{"compound": "crystalline V₃RhC₄/a-HfO₂ gate stack", "method": "ML-r²SCAN", "remark": "a learned potential made the glass; this method failed a lab check", "Φ_m,eff [eV]": 4.58}
{"compound": "PtSr/a-HfO₂ gate stack, with 7 interfacial O atoms per nm²", "method": "ML-r²SCAN", "remark": "a learned potential made the glass; this method failed a lab check", "Φ_m,eff [eV]": 4.03}
{"compound": "NbSi3 on amorphous Al2O3", "method": "ML-r²SCAN", "remark": "a learned potential made the glass; this method failed a lab check", "Φ_m,eff [eV]": 4.15}
{"compound": "crystalline ScTaN2 on amorphous ZrO2", "method": "ML-r²SCAN", "remark": "a learned potential made the glass; this method failed a lab check", "Φ_m,eff [eV]": 3.52}
{"compound": "largely disordered BeHf/a-ZrO₂ gate stack", "method": "ML-r²SCAN", "remark": "a learned potential made the glass; this method failed a lab check", "Φ_m,eff [eV]": 3.61}
{"compound": "crystalline PtW/a-ZrO₂ gate stack", "method": "ML-r²SCAN", "remark": "a learned potential made the glass; this method failed a lab check", "Φ_m,eff [eV]": 4.39}
{"compound": "crystalline ReZr/a-HfSiO₄ gate stack", "method": "ML-r²SCAN", "remark": "a learned potential made the glass; this method failed a lab check", "Φ_m,eff [eV]": 3.91}
{"compound": "crystalline AlTc on amorphous Al2O3 with 2 O/nm² between them", "method": "ML-r²SCAN", "remark": "a learned potential made the glass; this method failed a lab check", "Φ_m,eff [eV]": 4.53}
{"compound": "Ti3V on amorphous Al2O3", "method": "ML-r²SCAN", "remark": "a learned potential made the glass; this method failed a lab check", "Φ_m,eff [eV]": 3.70}
{"compound": "HfV/a-ZrO₂ gate stack, with 7 interfacial O atoms per nm²", "method": "ML-r²SCAN", "remark": "a learned potential made the glass; this method failed a lab check", "Φ_m,eff [eV]": 3.58}
{"compound": "CoRh/a-HfSiO₄ gate stack", "method": "ML-r²SCAN", "remark": "a learned potential made the glass; this method failed a lab check", "Φ_m,eff [eV]": 4.86}
{"compound": "LuTa/a-Al₂O₃ gate stack", "method": "ML-r²SCAN", "remark": "a learned potential made the glass; this method failed a lab check", "Φ_m,eff [eV]": 3.41}